Estimated by a model fitted to DFT

hexagonal Zr(10$\bar{1}$0) with a monoclinic Ir$_4$Si$_5$(100) overlayer; ML-predicted r2SCAN+rVV10; work per unit area to separate the interface into two free surfaces 4 J m⁻²
β-Mo$_2$N(001) with a tetragonal Ba$_2$Nb$_5$O$_9$(001) overlayer; ML-predicted r2SCAN+rVV10; work per unit area to separate the interface into two free surfaces 3.2 J m⁻²
hexagonal Co(0001) with a bcc Na(100) overlayer; ML-predicted r2SCAN+rVV10; work per unit area to separate the interface into two free surfaces 1.3 J m⁻²
tetragonal Cr$_5$B$_3$(001) with a cubic ScAl$_3$(110) overlayer; ML-predicted r2SCAN+rVV10; work per unit area to separate the interface into two free surfaces 4.1 J m⁻²
CsCl-type HoHg(100) with a hexagonal Mg(10$\bar{1}$0) overlayer; ML-predicted r2SCAN+rVV10; work per unit area to separate the interface into two free surfaces 1.8 J m⁻²
P63/m Nb3Te4(10-10) on C2221 Y3TaO7(100); ML-predicted r2SCAN+rVV10 (remark: this method failed a lab check: work of separation); work per unit area to separate the interface into two free surfaces 1.3 J m⁻²
cubic TiRu(110) with a fcc Pt(111) overlayer; ML-predicted r2SCAN+rVV10; work per unit area to separate the interface into two free surfaces 5.7 J m⁻²
CdSb-type ZnAs(010) with a MAX-phase Ti$_2$AlN(0001) overlayer; ML-predicted r2SCAN+rVV10 (remark: this method failed a lab check: work of separation); work per unit area to separate the interface into two free surfaces 3.4 J m⁻²